# Output of a DFT surrogate for known or invented materials

ML-r2SCAN+rVV10 gives a P4/mmm MnPt(110)/Pm3̄m Rb₃AuO(110) junction (remark: this method failed a lab check) a work of separation per unit area of 0.93 J/m2.
ML-DFT (r2SCAN) gives a dilute Ru solute in Ag [Fm-3m] a ΔH_sol (elemental solute reference) of 2.03 eV.
ML-r2SCAN+rVV10 gives amorphous B₄₅N₂₃H₁₇Si₁₅ (ρ = 1.845 g/cm³) (remark: a learned potential made the glass) an E-modulus of 102 GPa.
an ML model of a dielectric-dependent hybrid + spin-orbit coupling gives the junction between KNbO₃ and PbZrO₃ on LaScO₃(001) (remark: this method failed a lab check) a hole barrier from the first layer into the second layer of -0.63 eV.
ML-DFT (r2SCAN) predicts that monoclinic Ca₂ZrTiO₆ [P2₁/c] has a rigidity modulus of 102 GPa.
ML-DFT (r2SCAN) gives hexagonal MgHfIn [P6₃/mmc] an estimated band gap E_g of 0.00 eV.
ML-hybrid DFT (HSE06) gives monoclinic C₅H₄O₂Tm₂ [P2₁] (remark: 4f levels left out) an estimated band gap E_g of 4.01 eV.
ML-r2SCAN+rVV10 with HSE06 band edges predicts that single-layer phosphorene contacted by ZrTe₂ (remark: this method failed a lab check) has an E_c − E_F at the interface of 1.08 eV.
ML-DFT (r2SCAN) predicts that monoclinic Zn₃SiAs₂Te₂ [C2/c] has a rigidity modulus of 32.7 GPa.
ML-DFT (r2SCAN) gives the dilute limit of La doping in body-centered cubic niobium a ΔH_sol (elemental solute reference) of 2.02 eV.
ML-r2SCAN+rVV10 gives a neutral S vacancy defect (v_S) in trigonal Ga₂AlS₄ [P3̄m1] (S-rich) a formation energy E_f of 2.36 eV.
ML-hybrid DFT (HSE06) predicts that tetragonal Sr₂MgSiO [P4/mmm] has an estimated band gap E_g of 0.00 eV.
ML-r2SCAN+rVV10 with HSE06 band edges gives the I4₁md TaAs(001)/Pnma BiCuS₂(001) interface (remark: this method failed a lab check) an E_c − E_F at the interface of 0.21 eV.
ML-DFT (r2SCAN) gives orthorhombic Ti₇MnCo₇MoPt [Pmmm] a bulk elastic modulus of 173 GPa.
ML-r2SCAN with HSE06 band edges gives the CdS(101̄0)/RuSb interface (remark: this method failed a lab check) an E_c − E_F at the interface of 0.43 eV.
ML-DFT (r2SCAN) predicts that triclinic LaScSeO₂ [P1̄] has a high-frequency dielectric constant ε_∞ (r2SCAN) of 5.62.
ML-DFT (r2SCAN) predicts that the dilute limit of Mn doping in body-centered cubic tantalum has a ΔH_sol (elemental solute reference) of 0.27 eV.
ML-DFT (r2SCAN) predicts that tetragonal Rb₃TcH₈ [I4̄2m] has an electron band mass of 1.42 mₑ.
ML-DFT (r2SCAN) gives monoclinic Ba₄SiO₂ [P2₁/c] a ΔE_f of -1.75 eV per atom.
ML-DFT (r2SCAN) gives triclinic KGaSn₂F₈ [P1̄] a bulk elastic modulus of 25.1 GPa.
ML-RPBE gives a (010) slab of orthorhombic molybdenum dinitride (MoN₂) [Cmc2₁] a *COOH adsorption energy ΔE from RPBE of -0.58 eV.
ML-r2SCAN+rVV10 gives P21/c TlAsS2(001) on I4/mmm Ba2SnO4(001) (remark: this method failed a lab check) a work of separation per unit area of 0.52 J/m2.
ML-r2SCAN+rVV10 predicts that a (112) slab of orthorhombic Na₄Sn₃Se₄S₄ [Pmc2₁] has an IP of 5.37 eV.
ML-r2SCAN+rVV10 predicts that tetragonal Ba₂Ca₂Sb₂O [I4/mmm] (remark: without LO-TO splitting) has a highest Γ-point phonon frequency of 284 cm⁻¹.
ML-DFT (r2SCAN) gives a neutral Zn vacancy defect (v_Zn) in tetragonal Hf₂Zn [I4/mcm] (Zn-rich) a formation energy E_f of 2.05 eV.
ML-DFT (r2SCAN) predicts that a (105) slab of orthorhombic BaMo₅B₂ [Immm] has a specific surface energy of 1.67 J/m2.
ML-DFT (r2SCAN) predicts that Ni on 4H-SiC(000-1) has an interfacial energy σ of 1.06 J/m2.
ML-HSE06 + spin-orbit coupling predicts that the junction between MgS and Si on Ge(001) (remark: this method failed a lab check) has an electron barrier from the first layer into the second layer of -0.90 eV.
ML-DFT (r2SCAN) predicts that a (010) slab of orthorhombic MgCoZn [Pnma] has a N adsorption energy (r2SCAN) of -0.55 eV.
ML-DFT (r2SCAN) predicts that orthorhombic TmCuO₂ [Pnnm] has a ΔE_f of -2.61 eV per atom.
ML-DFT (r2SCAN) predicts that monoclinic La₃MgAg₅ [C2/m] has an estimated band gap E_g of 0.00 eV.
ML-r2SCAN+rVV10 gives a (001) slab of orthorhombic CuRhSiS₄ [Imma] an IP of 5.54 eV.